# Estimates from a network trained on simulations for materials that may not exist

CuPb on amorphous SiO2 by ML-DFT (r2SCAN) (remark: a learned potential made the glass; this method failed a lab check) -> effective work function (EWF) 4.0 eV
largely disordered BeIr on top of a-ZrO2 by ML-DFT (r2SCAN) (remark: a learned potential made the glass) -> work of separation W_sep without relaxation 3.2 J/m^2